Zn$_3$Au in contact with a-ZrO$_2$ by ML-DFT (r2SCAN) (remark: a learned potential made the glass; this method failed a lab check) => WF_eff 4.0 eV
GdKSe$_4$ (space group P4/nbm), K vacancy diffusion, ion charge: 2, path: the easiest by ML-HSE06 on a learned potential's paths => E$_{mig}$ 0.6 eV
TaNi$_2$Ga–AlGaN$_2$(0001) interface by ML-r²SCAN with HSE06 band edges (remark: this method failed a lab check) => electron injection barrier 1.3 eV
amorphous B oxynitride with 77% N by ML-r²SCAN with HSE06's shift (remark: a learned potential made the glass; this method failed a lab check) => estimated optical band gap (Tauc) 4.7 eV
W(110) deposited on LaOCl(001) (matlockite structure) by ML-r²SCAN+rVV10 (remark: this method failed a lab check) => work of separation (WoS) 0.6 J m⁻²
tetragonal Nb$_3$Si$_2$(100) on an orthorhombic BaTiO$_3$(010) substrate by ML-r²SCAN+rVV10 (remark: this method failed a lab check) => work of interfacial separation 1.9 J m⁻²
Mo–ZnTe(110) interface by ML-DFT (r2SCAN) => interface energy E$_{int}$ 1.6 J m⁻²
AgPd$_4$V (space group Pmmm) by ML-hybrid DFT (HSE06) => estimated energy gap 0.0 eV
zinc-blende ZnTe(110)/spinel MgSc$_2$S$_4$(110) heterojunction by ML-r²SCAN+rVV10 with HSE06 band edges => valence-band offset (ZnTe minus MgSc$_2$S$_4$) 1.6 eV
Ce2Rh2In3 (space group C2/m) by ML-DFT (r2SCAN) => intraband plasma frequency 2.5 eV
P$_2$Pd$_4$SnSr (space group P4/mmm) by ML-DFT (r2SCAN) => intraband plasma frequency 4.7 eV
HoLaN$_2$ (space group P6$_3$/mmc) by ML-DFT (r2SCAN) => shear modulus of elasticity 71 GPa
Fe$_2$MgV (space group Fm$\bar{3}$m), $\mathrm{Va_{Fe}}^{×}$ center, μ_Fe at the Fe-rich limit by ML-DFT (r2SCAN) => E$_{form}$ 0.8 eV
C$_8$RhSc$_{15}$ (space group R$\bar{3}$m), $\mathrm{Va_{Rh}}^{×}$ center, μ_Rh at the Rh-rich limit by ML-DFT (r2SCAN) => E$_{form}$ 2.4 eV
Mn3SeSO (space group I-43m) by ML-r²SCAN+rVV10 => isotopically pure average lattice thermal conductivity at 300 K (r2SCAN, BTE) 5 W/(m K)
La$_3$Mn$_3$O$_{12}$SrU (space group R3) by ML-r²SCAN+U (remark: without LO-TO splitting) => highest Γ-point phonon frequency 664 cm⁻¹
Sb$_4$Se$_6$Te$_2$Ti (space group P6$_3$/mmc) by ML-DFT (r2SCAN) => shear modulus of elasticity 14 GPa
Ca11Cu2Sb8 (space group P-1) by ML-hybrid DFT (HSE06) => estimated energy gap 0.9 eV
In$_3$S$_6$Sc (space group I4$_1$/amd), $\mathrm{Va_{Sc}}^{×}$ center, μ_Sc at the Sc-rich limit by ML-r²SCAN+rVV10 => E$_{form}$ 8.3 eV
MnRhAu (space group Cm) by ML-DFT (r2SCAN) => shear modulus of elasticity 60 GPa
B$_6$Ta (space group P3m1), (11$\bar{2}$1) face by ML-DFT (r2SCAN) => work function 4.7 eV
glassy Ta$_{0.51}$Si$_{0.49}$O$_{1.175}$N$_{0.72}$ by an ML model of a learned potential => mass density 5.4 g/cc
Mn$_2$Si$_2$Zr (space group I4/mmm) by ML-DFT (r2SCAN) => shear modulus of elasticity 90 GPa
P$_3$Rh$_7$Ti$_5$ (space group R3m) by ML-DFT (r2SCAN) => heat of formation -1.0 eV atom⁻¹
Ac$_4$F$_3$Sb$_3$ (space group R$\bar{3}$m) by ML-DFT (r2SCAN) => static dielectric constant ε$_0$ 22
glassy Zn$_{11}$Sb$_{11}$In$_{19}$Se$_{59}$ by ML-r²SCAN with HSE06's shift (remark: a learned potential made the glass; this method failed a lab check) => estimated optical band gap (Tauc) 1.5 eV
hexagonal BaAgP(10$\bar{1}$0) on a tetragonal InGaAs$_2$(112) [zincblende (110)] substrate by ML-r²SCAN+rVV10 (remark: this method failed a lab check) => work of interfacial separation 0.7 J m⁻²
AsCa$_3$Cl$_3$ (space group Pm$\bar{3}$m), $\mathrm{S_{As}}$ center by ML-DD-RSH-CAM (remark: further charges may be stable) => (+/0) level relative to the valence band maximum 3.4 eV
HfNi$_2$Ga–Si(100) interface, with W segregation by ML-DFT (r2SCAN) => interface energy E$_{int}$ 0.6 J m⁻²
N$_8$Sr$_2$Zr$_5$ (space group Cm), $\mathrm{Sr_{Zr}}$ center by ML-DD-RSH-CAM (remark: further charges may be stable) => (+/0) level relative to the valence band maximum 0.3 eV
NiO$_6$Sr$_2$Te (space group I4/m) by ML-r²SCANh => estimated energy gap 3.7 eV
Cu2NiSe3 (space group P21/m) by ML-r²SCAN+rVV10 => estimated energy gap 0.0 eV